Formula; Space group; System; Functional; Remark; Result
NaDySe2; R-3m, no. 166; Na self-interstitial (Na_i), in the growth limit that most favours this defect; ML-r2SCAN+rVV10 with HSE06 band edges; further charges may be stable; formation energy with Fermi level in mid gap 0.09 eV
HfZr3O8; I-42m, no. 121; Nb substituting for Hf (NbHf); ML-DFT-HSE06; further charges may be stable; transition level above valence band (+1/0) 3.97 eV